Estimated by a model fitted to DFT

| formula | method | remark | work per unit area to separate the interface into two free surfaces [J/m²] |
|---|---|---|---|
| PtCoO2 (0001) (R-3m)/cadmium (0001) (P63/mmc) | ML-estimated r²SCAN+rVV10 | - | 3.63 |
| HfRu (100) (Pm-3m)/scandium diboride (11-20) (P6/mmm) | ML-estimated r²SCAN+rVV10 | - | 4.62 |
| Pa-3 CuS2(100) on I4/mmm NbGa3(001) | ML-estimated r²SCAN+rVV10 | - | 2.22 |
| Pb2OClF (111) (Cmme)/AgScSe2 (10-10) (P-3m1) | ML-estimated r²SCAN+rVV10 | - | 1.05 |
| sodium fluoride (100) (Fm-3m)/Cs2HgO2 (001) (I4/mmm) | ML-estimated r²SCAN+rVV10 | - | 0.28 |
| niobium digermanide (10-10) (P6222)/aluminum arsenide (110) (F-43m) | ML-estimated r²SCAN+rVV10 | this method failed a lab check: work of separation | 1.44 |
| Cu3Al (100) (Pmmn)/niobium digermanide (0001) (P6222) | ML-estimated r²SCAN+rVV10 | - | 3.01 |
| ruthenium dioxide (110) (P42/mnm)/beryllium fluoride (10-11) (P3121) | ML-estimated r²SCAN+rVV10 | this method failed a lab check: work of separation | 0.8 |